Estimates, from a fitted model

# ML-estimated bulk modulus B [GPa]; ML-estimated formation enthalpy [eV per atom]
orthorhombic CrNaO4Pt [Pnma] is 127, -1.62
Be2IrO4 is 213, -2.07
PrH3 (praseodymium trihydride) is 75, -0.60
Ba3Fe2Te5 is 30.5, -1.25
In2ZnO4 is 168, -1.89
Sm2Pt2O7 is 209, -2.21
Xe0.25S0.75 is 9.5, -0.02
SmRu4Sn12 is 100, -0.29
YB2Si2 is 132, -0.53
SrSnS3 is 59, -1.32
CoFe2S3.8Se0.2 is 77, -0.56
H2I2O3N2 is 11.4, -0.08
Mn2Pd is 108, -0.28
Mg(GaH4)2 is 11.8, 0.00
CaTa3.09Nb0.91O11 is 171, -3.16
Be4Br6O19 is 19.6, -0.62
Cu2Mo3C0.4N0.6 is 263, -0.05
FeNi2 is 179, -0.08
CsCeO2 is 63, -2.98
Rb2Cu4Ir is 33.8, 0.08
Rh0.25Ne0.75 is 11.0, -0.70
HoGaO3 is 188, -3.14
Zr0.96Hf0.04O2 is 178, -3.82
Fe2(TiO3)3 is 183, -2.72
Nd25Cu49P33 is 104, -0.83
NdCoS3 is 84, -1.44
BaEuMn4P4 is 57, -0.93
SiMoF6 is 18.5, -2.93
CsP is 16.4, -0.55
PdGa2 is 112, -0.51
Rh2C is 247, 0.02
Yb4CdNi is 40.7, -0.30